Neural-network predictions for possibly hypothetical materials (not simulated directly)

Compound  Space group  Method  Result
Ba<sub>2</sub>Mg<sub>5</sub>In<sub>3</sub>  No. 115  ML-DFT (r2SCAN)  interband contribution to ε<sub>2</sub> at 0.5 eV 66
Yb<sub>8</sub>Ga<sub>2</sub>Ge  No. 187  ML-DFT (r2SCAN)  interband contribution to ε<sub>2</sub> at 0.5 eV 53
K<sub>3</sub>LiWO<sub>5</sub>  No. 2  ML-DFT (r2SCAN)  Debye characteristic temperature from the first moment of the phonon spectrum 598 K
Cr<sub>2</sub>Co<sub>9</sub>Zn  No. 123  ML-DFT (r2SCAN)  average speed of sound 3.43 km/s
Ba<sub>2</sub>YPO<sub>6</sub>  No. 12  ML-DFT (r2SCAN)  estimated V(dE_g/dV) -4.62 eV
Na<sub>2</sub>HgO<sub>2</sub>  No. 164  ML-r2SCAN+U  first-order pressure coefficient of the electronic gap 1 meV/GPa
Th<sub>3</sub>ZrMn<sub>8</sub>S<sub>24</sub>  No. 107  ML-r2SCAN+rVV10 and r2SCAN  dimensionless Fröhlich coupling strength for electrons 0.80
Mg16Al4ZnAg  I212121  ML-DFT (r2SCAN)  Im(ε) at 633 nm 19.2